Machine-learning estimates, not calculations

Formula & Functional & Work of separation [J/m²] \\
\hline
Cmcm DyCl3 (001)/F-43m CdSe (110) interface & ML-predicted r2SCAN+rVV10 & 0.16 \\
P6_3/mmc Pm (0001)/Pm-3m YZn (110) interface & ML-predicted r2SCAN+rVV10 & 2.14 \\